A fitted model's guesses for possibly hypothetical materials (not first-principles results).

Task: estimate the ML-r²SCAN+rVV10, quasi-harmonic to first order result for PrGeBi (space group Cmcm).
Answer: mean linear thermal expansion coefficient at room temperature from r2SCAN 13 ×10⁻⁶ K⁻¹

Q: What does ML-r²SCAN+rVV10 give for K2Be2Te2Se (space group C2/m)?
A: The effective hole mass is 0.7 m_e.

Q: What does ML-r2SCAN meta-GGA give for RhAl2P2 (space group C2/m)?
A: The bulk modulus K is 118 GPa.

Q: What does ML-r²SCAN+U+rVV10 and HSE06 give for RbErCoBr5 (space group R3m)?
A: The static dielectric constant κ is 6.1.

Task: estimate the ML-r²SCAN+rVV10 result for the ZrSiS/single-layer phosphorene junction.
Answer: rigid work of separation 0.3 J/m^2

Q: What does ML-r2SCAN meta-GGA give for C16H16O5S (space group P-1) (at 300 K)?
A: The kL (no isotope scattering) is 1.4 W/mK.

Task: estimate the ML-r2SCAN meta-GGA result for Hf3Rh5 in contact with AlN(10-10).
Answer: interface energy 2.1 J/m^2

Q: What does ML-r2SCAN meta-GGA give for K in Rh at 600 K?
A: The Gibbs energy of GB segregation is -1.7 eV.

Task: estimate the ML-r²SCAN+rVV10 result for Be2Cu3Sn5Sb10 (space group I-42d).
Answer: elastic shear modulus 23 GPa

Q: What does ML-HSE06 hybrid DFT give for HgS2 (space group Pa-3)?
A: The formation energy per atom is -0.1 eV atom⁻¹.

Task: estimate the ML-r²SCAN+rVV10 result for amorphous In28Sb17Se55 (remark: a learned potential made the glass).
Answer: formation energy per atom -0.4 eV atom⁻¹

Q: What does ML-HSE06 hybrid DFT give for MgZnOS (space group R3m)?
A: The ion-clamped dielectric constant is 4.0.

Q: What does ML-r2SCAN meta-GGA give for ZrO(SeO3) (space group P212121)?
A: The effective hole mass is 3.1 m_e.

Q: What does ML-r2SCAN meta-GGA give for a (51-2) slab of AgCdGaS3 (space group Cm)?
A: The surface energy σ is 0.4 J/m^2.

Task: estimate the ML-r²SCAN+rVV10 result for hexagonal GaS(0001) covered by tetragonal Cs2HgO2(001) (remark: this method failed a lab check).
Answer: W_sep 0.2 J/m^2

Q: What does ML-r²SCAN+rVV10 give for Cr(110) on KCl(110) (rock salt structure) (remark: this method failed a lab check)?
A: The W_sep is 0.6 J/m^2.